Estimates from a network trained on simulations

ML-r²SCAN run on O in Ir at 900 K finished: free energy of segregation to grain boundaries = -1.33 eV
ML-r²SCAN run on Ca in the Cu matrix (T = 500 K) finished: free energy of segregation to grain boundaries = -1.39 eV